Al$_2$Ba$_3$P$_4$ (No. 4), point defect V$_{\mathrm{P}}$ by ML-DD-RSH-CAM (remark: further charges may be stable) -> transition level above valence band (+1/0) 1.62 eV